# Values estimated by a neural network for materials that may not exist

[ML-r²SCAN+rVV10] C7H6ClN5Zn in P21/c: effective mass of electrons = 7.6 m0
[ML-r²SCAN] Ba3ZnCuO5 in Pmmn: effective mass of electrons = 3.5 m0
[ML-r²SCAN] Zr4Ti6Ge5O30 in Pca21: effective mass of electrons = 4.9 m0
[ML-r²SCAN+U] PtSc2CoO6 in P21/c: effective mass of electrons = 3.5 m0
[ML-r²SCAN] Cs2AmF6 in P-3m1: effective mass of electrons = 36 m0
[ML-r²SCAN+rVV10] RbTl2CrSe3 in R3: effective mass of electrons = 1.80 m0
[ML-r²SCAN] scheelite-type silver(I) periodate: effective mass of electrons = 0.36 m0
[ML-r²SCAN] Cu3HfO5 in P21: effective mass of electrons = 4.9 m0
[ML-r²SCAN+rVV10] Mg5TeSe4 in I4/m: effective mass of electrons = 0.29 m0
[ML-r²SCAN] Cs2SnMo3O12 in C2: effective mass of electrons = 7.6 m0
[ML-r²SCAN+rVV10] LiScTeSe in P3m1: effective mass of electrons = 0.93 m0
[ML-r²SCAN+rVV10] C11H9F3I4O2 in P-1: effective mass of electrons = 3.9 m0
[ML-r²SCAN+rVV10] BiIn2O3ClF2 in Pbcm: effective mass of electrons = 0.43 m0
[ML-r²SCAN+rVV10] C6H14S2Te in P-1: effective mass of electrons = 1.88 m0
[ML-r²SCAN, without spin-orbit coupling, over all directions] Ca3HfSi2O9 in P21/c: effective mass of electrons = 0.58 m0
[ML-r²SCAN] Li2RaNp2O7 in I4/mmm: effective mass of electrons = 7.8 m0
[ML-r²SCAN+rVV10] C12H9ClO in Cc: effective mass of electrons = 5.9 m0
[ML-r²SCAN] SrDy2ZnO5 in P1: effective mass of electrons = 0.61 m0
[ML-r²SCAN+rVV10] C11H13ClN2O in P-1: effective mass of electrons = 5.9 m0
[ML-r²SCAN+rVV10] Gd2SnIBr in R-3m: effective mass of electrons = 0.41 m0
[ML-r²SCAN+rVV10] K2CdZnAs2 in Ibam: effective mass of electrons = 0.144 m0
[ML-r²SCAN, without spin-orbit coupling, over all directions] Na4Cu8Te3O15 in P-1: effective mass of electrons = 3.7 m0
[ML-r²SCAN+U+rVV10] BiMnBr6 in C2: effective mass of electrons = 2.10 m0
[ML-r²SCAN] AmSrBiInO6 in P42/nnm: effective mass of electrons = 7.2 m0
[ML-r²SCAN] Li2MoF8 in P1: effective mass of electrons = 19.2 m0
[ML-r²SCAN] NaAgBi2Se4 in P2/m: effective mass of electrons = 0.197 m0
[ML-r²SCAN] Na3As12P3H3N3O32 in C2/c: effective mass of electrons = 1.45 m0
[ML-r²SCAN+rVV10] InGaHg3Te5 in P21: effective mass of electrons = 0.080 m0
[ML-r²SCAN+rVV10] Cs2KBr3 in P-3m1: effective mass of electrons = 0.39 m0
[ML-r²SCAN+U+rVV10] SbOBr in Pmmn: effective mass of electrons = 0.36 m0
[ML-r²SCAN] Sn3P4 in P-43m: effective mass of electrons = 0.29 m0
[ML-r²SCAN] Na2ZnGaSnF9 in P63mc: effective mass of electrons = 1.08 m0